- Ni4InS4 (space group I-42m), (102) surface: an ML model of the study of adsorption in HSE06 (starting from r2SCAN's structures) HSE06-calculated fluorine adsorption energy ΔE_F 0.34 eV
- trigonal Ag$_2$Mg$_2$Sr$_3$As$_4$ (space group No. 164), T/K = 300: ML-DFT (r2SCAN) isotopically pure lattice thermal conductivity 2.46 W/m-K
- bilayer MnSb2Te4: ML-r2SCAN+rVV10 (remark: this method failed a lab check) separation energy per unit area 0.314 J m⁻²
- cubic hafnium carbide (100)/L12 trinickel silicide (111) interface, fit 2: ML-r2SCAN+rVV10 (remark: this method failed a lab check) work of separation per unit area 2.96 J m⁻²
- MnPt$_3$/aluminum nitride (0001) Schottky junction: ML-r2SCAN with HSE06 band edges (remark: this method failed a lab check) barrier height Φ$_{Bn}$ 3.26 eV
- orthorhombic ZrInF$_5$ (space group No. 40): ML-DFT (r2SCAN) (remark: without LO-TO splitting) highest optical phonon frequency at Γ 576 cm-1
- tetragonal Rh$_{16}$AgFe$_3$Ga$_{20}$ (space group No. 79): ML-DFT (r2SCAN) enthalpy of formation -0.52 eV atom⁻¹
- Pt3Mg on amorphous HfO2 with 7 O/nm² between them: ML-DFT (r2SCAN) (remark: a learned potential made the glass; this method failed a lab check) Φ$_m$,eff 5.54 eV
- monoclinic SrCd$_2$As$_2$ (space group No. 14), (001) surface: ML-r2SCAN+rVV10 ionisation energy 4.11 eV
- CuAu (101)/Ti-terminated pentatitanium trisilicide (10$\bar{1}$1) (Mn5Si3 type) interface: ML-r2SCAN+rVV10 (remark: this method failed a lab check) interface separation energy 3.23 J m⁻²
- LiAgSiF6 (space group P-31c): ML-DFT (r2SCAN) electron band mass 0.65 m0
- Sr$_2$CuO$_2$Br$_2$ homobilayer: ML-r2SCAN+rVV10 (remark: this method failed a lab check) separation energy per unit area 0.297 J m⁻²